Estimates, from a fitted model

For each compound: ML-estimated fundamental gap [electron volts]; ML-estimated volume per atom [Å³]; ML-estimated thermal expansion coefficient α [10⁻⁶ K⁻¹]; ML-estimated shear modulus G [gigapascals]
Li2SnWO6 3.8 10.62 13.4 70
MoSe3 1.0 22.1 13.9 22
AsO2H 4.8 12.73 29.7 12
AgY0.39Sb0.61Se2 0.9 24.4 17.3 20
Pr3AsS5Br2 2.5 25.5 15.2 22
Ca3CoYTe6 0.68 29.0 16.4 22
Rb2TeI2Br4 1.7 37.9 39.1 6.9
CsPb2Cl1.4Br3.6 3.8 33.0 35.8 7.6
Si0.3Ge0.7O2 5.9 12.87 7.8 37
GdTlTe2 1.0 34.1 16.3 19
BaSiP2 1.8 24.7 9.7 28
K2MgS2 3.9 27.2 23.7 13
SnAsSe0.96InS0.04 0.49 27.5 11.0 17
Bi0.8Ni1.2PdO4 1.0 11.75 11.2 52
Mn0.06Zn0.94Te 2.3 28.2 8.1 22
Ca2DyNbO6 3.9 13.08 9.6 77